Estimates, from a fitted model

For each compound: ML-estimated Debye characteristic temperature [K]; ML-estimated formation enthalpy [eV atom⁻¹]
ZrZn2Bi intermetallic (I4/mmm, #139): 264 -0.39
Hf3CrReO7: 406 -3.0
DyB4Ir4 (P42/nmc, #137): 331 -0.55
Al2SiNi: 512 -0.40
barium calcium tin phosphide (Ba3Ca2Sn2P6) (C2/c, #15): 271 -1.0
Ga3PO5(OH)3: 509 -2.0
O2Tl: 264 -0.57
HfIn2Rh3 intermetallic: 293 -0.75
PrFe2P1.1Ge0.9: 382 -0.79
silver cadmium iodide (Ag2CdI4): 91.0 -0.52
Li2Sc2Se5: 255 -1.6
barium iridium germanide (Ba3Ir4Ge4): 206 -0.65
Ce0.8554La0.0546Fe4Sb11.97: 303 -0.23
SrCr2Ge2: 300 -0.35
LiCaAs: 386 -1.2
Li2SrSn intermetallic: 281 -0.53
Mo3.9Re1.1Si3 (I4/mcm): 431 -0.38
BaS2Ta: 245 -1.6
strontium tantalum selenide (SrTaSe2): 244 -1.3
palladium nickel germanide (PdNiGe): 303 -0.44
Ba3Ca3Cu3SeS8: 282 -1.7
yttrium iron tin germanide (Y3Fe9Sn3Ge2): 341 -0.36
niobium molybdenum boride (Nb0.7Mo0.3B2) (P6/mmm, #191): 823 -0.65
MgGaOs intermetallic: 300 -0.21